Values estimated by a neural network for known or invented materials (not simulated directly):

ML-r2SCAN with HSE06 band edges gives a NbH$_{2}$/6H-SiC(0001) stack (remark: this method failed a lab check) an electron barrier height of 0.39 eV.